Surrogate-model predictions for possibly hypothetical materials (not first-principles results):

ML-r2SCAN+rVV10 predicts that KY6BeAs3P2O15 in C2/c has a heat of formation of -2.99 eV/atom.
ML-r2SCAN+rVV10 predicts that PaSi₄Ag₆Te₇ in P3m1 has a heat of formation of -0.10 eV/atom.
ML-r2SCAN gives LaAg₈Al₇O₁₆ in R3̄m a heat of formation of -2.15 eV/atom.
ML-r2SCAN+D4 gives Sc2N in R-3m a heat of formation of -1.45 eV/atom.